Machine-learning estimates, not calculations

* chalcopyrite magnesium germanium arsenide (100)/orthorhombic InGaN₂(100) [wurtzite (11-20)]: ML-r2SCAN+rVV10 W_sep 1.78 J/m2
* WC-type zirconium monotelluride (10-10)/monoclinic lanthanum disilicate (011): ML-r2SCAN+rVV10 (remark: this method failed a lab check: work of separation) W_sep 0.34 J/m2
* antiperovskite Na₃OCl(100)/half-Heusler ZrCoBi(100): ML-r2SCAN+rVV10 W_sep 1.54 J/m2
* film of vanadium(110) on tantalum nitride (110) (rock salt type): ML-r2SCAN+rVV10 (remark: this method has passed no lab check, and failed one on pairs that react) W_sep 4.94 J/m2
* perovskite lanthanum rhodate (001)/rhombohedral KPrO₂(10-14): ML-r2SCAN+rVV10 W_sep 1.3 J/m2
* Na(110) on ScN(001) (rock salt structure): ML-r2SCAN+rVV10 (remark: this method failed its lab check) W_sep 0.53 J/m2
* film of cadmium(0001) on B-terminated aluminium diboride-structured scandium diboride (0001): ML-r2SCAN+rVV10 (remark: this method has passed no lab check, and failed one on pairs that react) W_sep 2.15 J/m2
* P6/mmm TaB2(10-11) on Pnma MgB4(100): ML-r2SCAN+rVV10 (remark: this method failed a lab check: work of separation) W_sep 1.74 J/m2
* orthorhombic SrCaSi(100)/rhombohedral zinc metatitanate (0001): ML-r2SCAN+rVV10 W_sep 2.2 J/m2
* cubic LaRh₂(111)/trigonal MgAl₂C₂(0001): ML-r2SCAN+rVV10 (remark: this method failed a lab check: work of separation) W_sep 2.14 J/m2
* tetragonal Nb₂₁S₈(110)/hexagonal magnesium(10-10): ML-r2SCAN+rVV10 W_sep 2.5 J/m2
* orthorhombic Pd₃S(110)/trigonal beryllium fluoride (10-11): ML-r2SCAN+rVV10 (remark: this method failed a lab check: work of separation) W_sep 0.54 J/m2
* cubic ZrMo₂(111)/hexagonal molybdenum disulfide (0001): ML-r2SCAN+rVV10 (remark: this method failed a lab check: work of separation) W_sep 2.3 J/m2
* orthorhombic potassium peroxide (010)/antiperovskite Na₃OCl(110): ML-r2SCAN+rVV10 W_sep 0.85 J/m2
* FeB-type zirconium monogermanide (110)/perovskite NdRhO₃(100): ML-r2SCAN+rVV10 (remark: this method failed a lab check: work of separation) W_sep 3.49 J/m2
* tetragonal CoPt(001)/tetragonal zinc germanium phosphide (110): ML-r2SCAN+rVV10 (remark: this method failed a lab check: work of separation) W_sep 3.43 J/m2
* Fm-3m VN(100) on I-42d AgAlS2(101): ML-r2SCAN+rVV10 (remark: this method failed a lab check: work of separation) W_sep 1.13 J/m2
* I41/amd WB(112) on Pbcn FeAl3Si2(001): ML-r2SCAN+rVV10 W_sep 3.37 J/m2
* rhombohedral CuRhO₂(10-11)/rhombohedral AgScO₂(0001): ML-r2SCAN+rVV10 W_sep 1.53 J/m2
* R-3m BaTiF6(11-20) on R-3m CdCN2(01-12): ML-r2SCAN+rVV10 W_sep 0.44 J/m2
* C15 YNi₂(111)/bcc molybdenum(110): ML-r2SCAN+rVV10 W_sep 3.54 J/m2
* orthorhombic silver selenate (011)/cubic indium arsenide (110): ML-r2SCAN+rVV10 W_sep 0.93 J/m2
* cubic magnesium stannide (110)/silica(100) (P4₁2₁2): ML-r2SCAN+rVV10 W_sep 2.64 J/m2
* film of magnesium(0001) on B-terminated aluminium diboride-structured scandium diboride (0001): ML-r2SCAN+rVV10 (remark: this method has passed no lab check, and failed one on pairs that react) W_sep 4.07 J/m2